We used a machine-learned model to estimate what the named method would give for every value below; these are not calculations or measurements. Some random noise has been added.

The ML-estimated r2SCAN number for the separation energy per unit area (after relaxation, impurity kept on the side that minimizes the energy) of the Tl(0001)/Ti-ended Ti2AlN(0001) (211 MAX structure) boundary decorated with 5.0e14 atoms/cm² of Si (remark: not checked against measurements) is 1.5 J/m2.
The pair binding energy (energy of the isolated neutral defects minus that of the neutral pair) for Si containing one B atom in place of a host Si atom and the Y_Si substitutional defect as nearest neighbours, according to ML-estimated HSE06, is 1.03 eV.
Method: ML-estimated HSE06; property: incremental binding energy (separate cluster and interstitial minus the combined complex, all neutral); structure: the Pt_i defect attached to a dopant-vacancy complex of composition Zn2V in silicon; value: about 3.7 eV.
Note on the Au(111)/YVO4(100) (zircon structure) interface after the addition of 7.9e14 S atoms per square centimetre (remark: this method failed a lab check: a work of adhesion's change between two substrates): relaxed adhesion energy (work per area to split the interface, minimized over which surface keeps the impurity) with ML-estimated r2SCAN+rVV10 is about 0.28 J/m².
The entry for Fe(110) bonded to rock salt-type NaCl(110) with Si at 12.2 atoms per nm² in between (remark: this method failed a lab check: a work of adhesion's change between two substrates) records the ML-estimated r2SCAN+rVV10 work of separation as 0.4 J/m2.
For zinc-blende ZnTe with the Pd interstitial sitting right next to the Mo interstitial, the neutral-pair binding energy (positive when the pair is more stable than its separate neutral parts) expected from ML-estimated HSE06 is about 1.2 eV.
The ML-estimated HSE06 association energy (energy released on pairing, with all species neutral) for Si (Fd-3m) with one Ru atom in place of a host Si atom sitting right next to Be substituting for Si is 1.4 eV.
Note on a single Sb atom replacing O adjacent to Pt occupying one Cu site in Cu2O: defect-pair binding energy (all species neutral, positive for attraction) with ML-estimated HSE06 is about 1.50 eV.
In the case of the first-neighbour pair formed by Se at a site normally held by O and the Au_i defect in anatase TiO2, the neutral-pair binding energy from ML-estimated HSE06 is 1.03 eV.
With ML-estimated r2SCAN+rVV10, the interfacial work of separation for Pt(111) deposited over 3.9 atoms of Cl per square nanometre on PtCoO2(01-12) (delafossite structure) (remark: this method has passed no lab check, and failed one on pairs that react) is 0.90 J/m2.
ML-estimated r2SCAN | Be substituting for Si at the Si(001) face beneath a layer of amorphous In0.8Nb0.2O1.7 (remark: an idealized interface; a learned potential made the glass) | bulk-to-interface transfer energy (dopant energy at the best interface site minus that in the semiconductor) | -2.11 eV
If you need the relaxed work of separation (impurity left on the energetically preferred surface) for Al(111) on B-ended TaB2(0001) (aluminium diboride structure) with 8.7 F atoms per square nanometre between them (remark: not checked against measurements), ML-estimated r2SCAN gives 1.27 J/m².
For Rh(111) on Al2O3(0001) (corundum structure) with P at 2.6 atoms per nm² where the two meet (remark: this method failed a lab check: a work of adhesion's change between two substrates), the work of separation (relaxed separated slabs minus the joined interface, per unit area, with the impurity on its preferred side) at the ML-estimated r2SCAN+rVV10 level of theory is 1.2 J/m².
With ML-estimated r2SCAN, the segregation energy (energy change on moving the dopant from inside the semiconductor to its most stable interface site) for interstitial H at the boundary between Si(001) and a film of amorphous Ga0.7La0.3O1.5 (remark: an idealized interface; a learned potential made the glass) is about -0.9 eV.
Q: What is the ML-estimated r2SCAN segregation energy per dopant atom for an interstitial H atom at the junction of amorphous Ho2Si2O7 and Si(001) (remark: an idealized interface; a learned potential made the glass)? A: -1.81 eV.
Density functional theory with ML-estimated r2SCAN puts the interfacial segregation energy (energy at the preferred interface site, taking the semiconductor interior as zero) for the B_i defect located at the Si(111)/V3Pd (relaxed from COD 1523039) boundary (remark: an idealized interface) at -3.34 eV.
Result for a dopant-vacancy complex of composition Ga2V in silicon after capturing the Mo_i defect (remark: all defects neutral), ML-estimated HSE06 level, interstitial trapping energy: about 2.69 eV.
When interstitial Fe at the Li/SiGe(001) interface (remark: an idealized interface) is treated with ML-estimated r2SCAN, the interface segregation energy (lowest-energy interface site minus semiconductor bulk site) is -1.5 eV.
